Output of a DFT surrogate for real and hypothetical materials (not first-principles results)

ML-r²SCAN run on FeGaN2 in I-42d finished: atomisation energy per atom = 4.59 eV atom⁻¹
ML-r²SCAN run on Li3LaB6Pd6 in P-31m finished: atomisation energy per atom = 4.78 eV atom⁻¹
ML-r²SCAN run on MnIrPdGe2 in I-4m2 finished: atomisation energy per atom = 4.76 eV atom⁻¹
ML-r²SCAN run on SiIn9Ga2 in P4/mmm finished: atomisation energy per atom = 2.52 eV atom⁻¹
ML-r²SCAN run on Na8ZrO6 in R-3 finished: atomisation energy per atom = 3.97 eV atom⁻¹
ML-r²SCAN run on Hf2CuIn in P4/mmm finished: atomisation energy per atom = 4.93 eV atom⁻¹
ML-r²SCAN+rVV10 run on Li12HfW17Au3Se36 in Pm finished: atomisation energy per atom = 4.80 eV atom⁻¹
ML-r²SCAN run on Y2VAu3Si4 in P-4m2 finished: atomisation energy per atom = 4.79 eV atom⁻¹
ML-r²SCAN+rVV10 run on TiV2Se6 in C2/m finished: atomisation energy per atom = 4.42 eV atom⁻¹
ML-r²SCAN run on Pd6Cu5Bi in Immm finished: atomisation energy per atom = 4.02 eV atom⁻¹
ML-r²SCAN run on CdPa4O11 in P-1 finished: atomisation energy per atom = 7.09 eV atom⁻¹
ML-r²SCAN+rVV10 run on Ge3P2Se3 in P-1 finished: atomisation energy per atom = 3.59 eV atom⁻¹
ML-r²SCAN+rVV10 run on Ag2AuAsS4 in I-4 finished: atomisation energy per atom = 3.21 eV atom⁻¹
ML-r²SCAN run on Mg2PbSiAs4 in I-4 finished: atomisation energy per atom = 3.08 eV atom⁻¹
ML-r²SCAN run on Ti2CrIr2PdAl2 in P-4m2 finished: atomisation energy per atom = 5.64 eV atom⁻¹
ML-r²SCAN run on Sn3Ga in P3 finished: atomisation energy per atom = 3.12 eV atom⁻¹
ML-r²SCAN run on OsCuCo4 in F-43m finished: atomisation energy per atom = 4.97 eV atom⁻¹
ML-r²SCAN run on MgCAu in P-4m2 finished: atomisation energy per atom = 4.36 eV atom⁻¹
ML-r²SCAN+rVV10 run on KSr4O5 in Immm finished: atomisation energy per atom = 4.86 eV atom⁻¹
ML-r²SCAN run on Sc2OSe2 in Ibam finished: atomisation energy per atom = 5.65 eV atom⁻¹
ML-r²SCAN run on ZnHfS3 in Pnma finished: atomisation energy per atom = 4.75 eV atom⁻¹
ML-r²SCAN run on Sr4Ti4Cu4ReSi3 in P6_3mc finished: atomisation energy per atom = 4.23 eV atom⁻¹
ML-r²SCAN+rVV10 run on Cs3NaU2Se6 in C2/m finished: atomisation energy per atom = 4.23 eV atom⁻¹
ML-r²SCAN run on BaSrF in P4/nmm finished: atomisation energy per atom = 3.57 eV atom⁻¹